Surrogate-model predictions

| crystal | symmetry | case | method | remark | result |
|---|---|---|---|---|---|
| zinc-blende InP | - | C_P-Ga_P pair | ML-estimated HSE06 | shallow levels aren't counted | ε(-1/-2) above the valence band maximum 1.16 eV |
| Si2N2O | Cmc21 | tantalum migration by the interstitial mechanism, orthorhombic, charge 0 | ML-r2SCAN | - | activation energy for migration 0.94 eV |
| 4H-SiC | P63mc | F_C-O_C pair | ML-predicted HSE06 | shallow levels aren't counted | transition level above valence band (0/-1) 2.87 eV |
| ZrSiO4 | I41/amd | La_Zr-Zn_Zr complex | ML-estimated HSE06 | - | energy gain upon La_Zr(0) + Zn_Zr(0) → La_Zr–Zn_Zr(0) 0.88 eV |
| monoclinic HfO2 | - | P on the Hf sublattice directly beside the As_Hf substitutional defect | estimated HSE06 | shallow levels aren't counted | position of the -2/-4 level above the VBM 4.92 eV |
| rhombohedral perovskite LaAlO3 | - | C at an O site next to interstitial O | ML-HSE06 | shallow levels aren't counted | +2/0 charge-state transition energy above the VBM 3.18 eV |
| zinc-blende ZnS | - | Fe atom occupying a Zn site beside Cd in place of one Zn atom | surrogate HSE06 | - | binding energy (Fermi level at the valence band's top) 0.03 eV |
| wurtzite GaN | - | interstitial Mn paired with a vacancy on the Ga sublattice at nearest-neighbour distance | ML-estimated HSE06 | - | fixed-charge binding energy (q = +2) 3.89 eV |
| zinc-blende AlAs | - | complex of substitutional Zn on the Al sublattice and a V_Al vacancy | ML-predicted HSE06 | - | binding energy of the pair in charge state -4 -1.07 eV |
| β-Si3N4 | - | Ti on Si's site next to Ti on Si's site | surrogate HSE06 | - | binding energy when E_F lies at the valence band's top 0.09 eV |
| monoclinic ZrO2 | P21/c | F at a site normally held by O immediately neighbouring Cl at an interstitial site | ML-predicted HSE06 | - | binding energy (attraction positive) for F_O(0) + Cl_i(-1) → F_O–Cl_i(-1) 0.54 eV |
| BAs | F-43m | Ni migration by the vacancy mechanism, zinc-blende, on B's site, paired with a vacancy of B, charge 0 | ML-predicted HSE06 | - | migration barrier 3.48 eV |
| zinc-blende GaAs | - | nearest-neighbour configuration of substitutional Se on the As site and one Cu atom in an interstitial position | estimated HSE06 | shallow levels aren't counted | +2/0 level below the conduction band minimum 0.44 eV |
| hafnon, HfSiO4 | - | V_Si defect adjacent to a single Na interstitial | estimated HSE06 | - | binding energy of the pair in charge state 0 2.73 eV |
| wurtzite AlN | P63mc | Mn substituting for Al beside B in place of one Al atom | ML-predicted HSE06 | - | binding energy (positive if they attract) (Fermi level at the conduction band's bottom) 0.2 eV |
| WSe2 | - | interstitial Sr atom [+2], bulk 2H | ML-estimated r2SCAN | - | migration barrier 1.55 eV |
| h-BN | P63/mmc | N on B's site next to Se on N's site | ML-predicted HSE06 | - | binding energy (positive if they attract) (N_B(+1) + Se_N(+1) → N_B–Se_N(+2)) -0.25 eV |
| beta-Ga2O3 | C2/m | nearest-neighbor pair of an O atom at an interstitial site and Zn substituting for Ga | estimated HSE06 | shallow levels aren't counted | transition level above valence band (0/-1) 2.09 eV |
| hexagonal La2O3 | - | C_La substitution beside carbon at a lanthanum site | estimated HSE06 | shallow levels aren't counted | ε(+5/+4) above the valence band maximum 0.12 eV |
| SiGe, ordered as zinc blende (the real alloy is random) | - | C_i-F_i complex | ML-predicted HSE06 | shallow levels aren't counted | ε(+1/0) above the valence band maximum 0.4 eV |
| low quartz (SiO2) | - | extra, interstitial Si atom beside Sc on the Si site | ML-predicted HSE06 | - | defect-pair binding energy for Sc_Si(-1) + Si_i(0) → Sc_Si–Si_i(-1) 1.01 eV |
| theta-Al2O3 | - | Fe_Al-Si_Al complex | estimated HSE06 | - | energy released by the reaction Fe_Al(0) + Si_Al(+1) → Fe_Al–Si_Al(+1) 0.02 eV |
| tetragonal SrTiO3 | - | La on Ti's site next to Si on Sr's site | estimated HSE06 | - | binding energy (positive if they attract) (between neutral defects) 2.74 eV |
| HfZrO4 | Pc | complex of the V_Hf defect and an extra Li atom between lattice sites at nearest-neighbour separation, an ordered alloy | estimated HSE06 | - | binding energy for v_Hf(0) + Li_i(+1) → v_Hf–Li_i(+1) 1.74 eV |
| zinc-blende ZnSe | - | O_Se-Sn_Zn complex | estimated HSE06 | - | binding energy for all-neutral constituents 0.67 eV |
| cuprite Cu2O | - | Ga on the Cu sublattice next to Nb substituting for Cu | estimated HSE06 | - | binding energy (positive if they attract) (Ga_Cu(0) + Nb_Cu(+1) → Ga_Cu–Nb_Cu(+1)) 0.26 eV |
| germanium | - | Ru at a site normally held by Ge paired with a vacant Ge site at nearest-neighbour distance | ML-predicted HSE06 | shallow levels aren't counted | ε(0/-1) referenced to the valence band edge 0.21 eV |
| rutile TiO2 | - | Fe_Ti-La_Ti pair | surrogate HSE06 | shallow levels aren't counted | ε(0/-1) above the valence band maximum 0.77 eV |
| zinc-blende ZnTe | - | Zr replacing a Zn atom beside substitutional Ti on the Zn sublattice | surrogate HSE06 | - | binding energy (positive if they attract) (between neutral defects) 0.22 eV |
| zinc-blende CdTe | - | Sn on Cd's site next to interstitial Cu | estimated HSE06 | - | binding energy (positive if they attract) (Sn_Cd(+2) + Cu_i(+1) → Sn_Cd–Cu_i(+3)) -0.6 eV |
| In2O3 | Ia-3 | N(O) diffusing via V(O) carrying total charge -1, bixbyite | ML-predicted HSE06 | - | migration barrier 2.45 eV |
| tungstenite (WS2) | P63/mmc | Nb_W-P_W pair | estimated HSE06 | - | binding energy of the neutral pair 0.1 eV |